Estimates, from a fitted model

# ML-estimated Debye temperature θ_D [K]; ML-estimated ΔH_f [eV atom⁻¹]
Co₂As₂Au | 284 -0.19
Pnnn Ba₀.₉₇Sr₀.₀₃SnO₆H₆ | 339 -1.59
Immm Cu₄Gd₃Ge₄ | 328 -0.63
CuRh₂Te₃.₇₅S₀.₂₅ | 178 -0.39
NdNiBi | 249 -0.79
NbSnSb | 296 -0.32
YMg₂Sb | 304 -0.61
HfRhBi3 | 143 -0.37
F | 157 -0.22
Eu₂Ir₃C₅ | 286 -0.32
Au0.8Hf0.2O2 | 267 -0.70
Sr₀.₁₁Mn₀.₈₉Pb₃ | 129 -0.03
Fe0.9Al0.1 | 433 -0.07
Li₂ZnSiS₄ | 373 -1.22
MgCF₆ | 388 -2.81
Mn₅Si₀.₄₅P₀.₅₅B₂ | 582 -0.42